ML-RPBE gives a (10-10)-oriented Ge2BiTe surface (space group P-6m2, hexagonal) a RPBE adsorption energy of H of 0.17 eV.
ML-RPBE gives a (100)-oriented CsRb2SrCl5 surface (space group Immm, orthorhombic) a RPBE adsorption energy of O of 2.46 eV.